compound, space group, functional, modulus of rigidity [GPa]
NiRhW, "Imm2, #44", ML-r2SCAN meta-GGA, 119
In2AlSb2P, "Ima2, #46", ML-r2SCAN+rVV10, 28.5
AgMgBiSe3, I-42d, ML-r2SCAN+rVV10, 9.7
Mg2KCsP2, "I4/mmm, #139", ML-r2SCAN+rVV10, 19.9
BiIn2S, "I-42d, #122", ML-r2SCAN+rVV10, 8.4
In4Ti5Si, "P4/mmm, #123", ML-r2SCAN meta-GGA, 66
TiPtRhIrO6, P-1, ML-r2SCAN meta-GGA, 84
KCuZnTiSe3S, Ama2, ML-r2SCAN+rVV10, 11.5
MgTiRh2, Fm-3m, ML-r2SCAN meta-GGA, 90
TiBi11Pb4Te16, "I4/mmm, #139", ML-r2SCAN+rVV10, 19.6
Zn2CuBS4, "Pmn2_1, #31", ML-r2SCAN meta-GGA, 46.9
PdSn3Ir6Sr, "P-6m2, #187", ML-r2SCAN meta-GGA, 71
Zn3Cd3Si6Sb2AsP9, P-1, ML-r2SCAN meta-GGA, 43.3
Ta6Rb8O19, "I4/m, #87", ML-r2SCAN meta-GGA, 13.5
KZr2TiN4, Pm, ML-DFT (PBEsol), 91
Ni2ZrIr2, P-3m1, ML-r2SCAN meta-GGA, 96
WRbCsO3F4, "P-1, #2", ML-r2SCAN+rVV10, 9.3
Co2MnSi3, "Pnma, #62", ML-r2SCAN meta-GGA, 110
SnCoKO4, "Pnma, #62", ML-r2SCAN meta-GGA, 67
Ti4Fe4Si7, I4/mmm, ML-r2SCAN meta-GGA, 123
CaCu3S3, R-3, ML-r2SCAN meta-GGA, 29.4
Ga2Ni2Y, "Pbcm, #57", ML-r2SCAN meta-GGA, 51
ZnHfZr2N, "P4/mmm, #123", ML-r2SCAN meta-GGA, 82
Pd2PoSe, "P-6m2, #187", ML-DFT (PBEsol), 22.0